Estimated by a model fitted to DFT

hexagonal BN, complex formed by Ag incorporated on the B sublattice and a vanadium interstitial by ML-HSE06 => association energy (> 0 is attractive) for (Ag_B-vanadium_i)[+2] from Ag_B[0] + vanadium_i[+2] 2.3 eV
ZB InP, C–Sb defect pair (C_P–Sb_In) by estimated HSE06 => association energy (> 0 is attractive) for neutral pair from neutral constituents 1.91 eV
InGaZnO4 (P2/m), Ge on Zn's site next to Ta on Zn's site, an ordered alloy by surrogate HSE06 (remark: shallow levels aren't counted) => E(+4/+3) - E_VBM 2.13 eV
Si2N2O (Cmc21), Ge–N defect pair (Ge_Si–N_O) by ML-predicted HSE06 => association energy (> 0 is attractive) for Fermi level at the valence band maximum 0.19 eV
hexagonal La2O3 (P-3m1), As–Zr defect pair (As_O–Zr_La) by ML-HSE06 (remark: shallow levels aren't counted) => E(+1/0) - E_VBM 2.49 eV
ZrO2 (P21/c), Zn migration by the interstitial mechanism, monoclinic, charge +2 by ML-r2SCAN => migration barrier 2.22 eV
garnet Y3Al5O12 (Ia-3d), vacancy-mediated I diffusion on the O sublattice, singly positive by ML-estimated r2SCAN => migration barrier 3.87 eV
diamond cubic Si (Fd-3m), Cl on Si's site next to interstitial Ni by ML-HSE06 (remark: shallow levels aren't counted) => E(+2/+1) - E_VBM 0.4 eV